Estimates from a network trained on simulations:

When FePtGe (#129) is calculated with ML-r²SCAN, the formation enthalpy is -0.20 eV/atom.
We ran ML-r2SCAN+rVV10 on C5H9Cl4FeRu2 (#4) and found that its formation enthalpy is -0.32 eV/atom.
When C12H10O4PbS2 (#15) is calculated with ML-r2SCAN+rVV10, the formation enthalpy is -0.31 eV/atom.
When Cs3KGe2H12 (#9) is calculated with ML-r²SCAN, the formation enthalpy is -0.20 eV/atom.
When RbSi2P3 (#36) is calculated with ML-HSE, the formation enthalpy is -0.34 eV/atom.
We ran ML-r²SCAN on Ra15La4Er6I10O25 (#14) and found that its formation enthalpy is -2.99 eV/atom.
When La3Ti2TaO11 (#2) is calculated with ML-r²SCAN, the formation enthalpy is -3.59 eV/atom.
We ran ML-r2SCAN+rVV10 on Sc5Sb4S (#166) and found that its formation enthalpy is -1.29 eV/atom.
We ran ML-r2SCAN+rVV10 on CsRb3Sr3CdBr12 (#200) and found that its formation enthalpy is -2.04 eV/atom.
We ran ML-r2SCAN+rVV10 on K2Cl3C2N (#5) and found that its formation enthalpy is -0.98 eV/atom.
When Cs3Rb6Th3Te16I8 (#82) is calculated with ML-r2SCAN+rVV10, the formation enthalpy is -1.20 eV/atom.
When HgIrF6 (#2) is calculated with ML-r²SCAN, the formation enthalpy is -1.64 eV/atom.